Estimated by a model fitted to DFT

Within estimated r²SCAN+rVV10, ScS(100) covered by Ta5N6(0001) is found to have an ideal work of separation of 1.46 J m-2.
TiAl(101) on GaN(11−20) (wurtzite structure) was studied in estimated r²SCAN+rVV10 (remark: this method failed its lab check), where its ideal work of separation equals 2.69 J m-2.
Within estimated r²SCAN+rVV10, HfSi2(010) covered by Ti6O(0001) is found to have an ideal work of separation of 5.23 J m-2.
Sr2NI(0001) covered by TiS2(0001) was studied in estimated r²SCAN+rVV10, where its ideal work of separation equals 0.15 J m-2.
Within estimated r²SCAN+rVV10, cubic C(100) covered by TaSe3(10-2) (remark: this method failed a lab check: work of separation) is found to have an ideal work of separation of 2.16 J m-2.
Within estimated r²SCAN+rVV10, LaGaO3(100) covered by Ba4Sb2O(001) is found to have an ideal work of separation of 1.06 J m-2.
Within estimated r²SCAN+rVV10, AlInN2(100) [wurtzite (11-20)] covered by CoSi2(110) (remark: this method failed a lab check: work of separation) is found to have an ideal work of separation of 2.29 J m-2.
WC(10-11) covered by Ti3Al(10-10) was studied in estimated r²SCAN+rVV10, where its ideal work of separation equals 4.92 J m-2.
Ge(111) covered by MgPSe3(0001) was studied in estimated r²SCAN+rVV10, where its ideal work of separation equals 0.36 J m-2.
P63mc BeO(10-10) on Fm-3m Mg2Si(110) was studied in estimated r²SCAN+rVV10, where its ideal work of separation equals 1.31 J m-2.
AgMg(110) on top of V-ended V3Si(111) was studied in estimated r²SCAN+rVV10 (remark: this method has passed no lab check, and failed one on pairs that react), where its ideal work of separation equals 2.52 J m-2.
Within estimated r²SCAN+rVV10, Cmcm InBr(010) on I41/amd ZrSiO4(110) is found to have an ideal work of separation of 0.33 J m-2.
Within estimated r²SCAN+rVV10, Re(0001) on top of GaN(11−20) (remark: this method failed its lab check) is found to have an ideal work of separation of 2.54 J m-2.
Within estimated r²SCAN+rVV10, LaYO3(100) covered by PaIr3(110) (remark: this method failed a lab check: work of separation) is found to have an ideal work of separation of 2.72 J m-2.
NiS(02-21) covered by ScPt3(111) was studied in estimated r²SCAN+rVV10, where its ideal work of separation equals 2.31 J m-2.
Within estimated r²SCAN+rVV10, Ba3P4(110) covered by orthorhombic BaTiO3(100) is found to have an ideal work of separation of 1.02 J m-2.